These calculated values have been blurred a little, so none is exact

Formula & Space group & Case & Theory & Remark & Result \\
\hline
4H-SiC & P63mc & P_Si-V_C complex & approximate HSE06 & - & energy lowering upon pairing, P_Si(+1) + v_C(+2) → P_Si–v_C(+3) -0.25 eV \\
baddeleyite (ZrO2) & - & nearest-neighbor pair of a Hf_Zr substitution and carbon substituting for oxygen & approximate HSE06 & - & binding energy (positive if they attract) (C_O(+1) + Hf_Zr(0) → C_O–Hf_Zr(+1)) 0.32 eV \\
wurtzite AlN & - & C in place of one N atom paired with Ti in place of one Al atom & approximate HSE06 & - & equilibrium binding energy at mid-gap 1.26 eV \\
low quartz (SiO2) & - & complex of substitutional F on the O sublattice and P at a Si site & approximate HSE06 & the host may rearrange around F_O(0) & binding energy, neutral complex from neutral partners 4.42 eV \\
HfZrO4 & Pc & Al at a Hf site paired with Y in place of one Hf atom, an ordered alloy & approximate HSE06 & the host may rearrange around Al_Hf–Y_Hf(0) & charge-neutral pair binding energy 1.47 eV \\
diamond cubic Si & - & S occupying one Si site with a single B atom replacing Si as its nearest neighbour & approximate HSE06 & - & binding energy (positive if they attract) (B_Si(-1) + S_Si(+1) → B_Si–S_Si(0)) 0.78 eV \\
InGaZnO4 & P2/m & complex of a V_O vacancy and a vacant Zn site, an ordered alloy & approximate HSE06 & - & Fermi-level-dependent binding energy at the conduction band's bottom 0.94 eV \\
rock-salt MgO & - & Al_Mg-B_Mg pair & approximate HSE06 & Al_Mg–B_Mg can rearrange into a lower defect & binding energy with pair and constituents neutral 0.71 eV \\
rhombohedral LaAlO3 & - & Ca_La-Si_Al pair & approximate HSE06 & - & binding energy in the neutral charge state 4.92 eV \\
beta-Ga2O3 & C2/m & Al on Ga's site next to interstitial O & approximate HSE06 & - & reaction energy gain for Al_Ga(0) + O_i(-2) → Al_Ga–O_i(-2) -0.14 eV \\
zinc-blende GaAs & - & Ga_As-Mg_Ga complex & approximate HSE06 & - & binding energy (attraction positive) for Ga_As(+1) + Mg_Ga(-1) + 3 h⁺ → Ga_As–Mg_Ga(+3) 0.56 eV \\
rutile SnO2 & - & N_O substitutional defect adjacent to the F_O substitutional defect & approximate HSE06 & - & binding energy for F_O(+1) + N_O(-1) → F_O–N_O(0) 0.71 eV \\
cubic Y2O3 & - & Hf on Y's site next to Si on Y's site & approximate HSE06 & - & neutral-state association energy 0.6 eV \\
monoclinic HfO2 & P21/c & complex of C substituting for O and an interstitial H atom at nearest-neighbour separation & approximate HSE06 & - & complex binding energy with E_F at the conduction band's bottom -0.26 eV \\
germanium & - & Al on Ge's site next to S on Ge's site & approximate HSE06 & - & binding energy of the pair in charge state +1 1.44 eV \\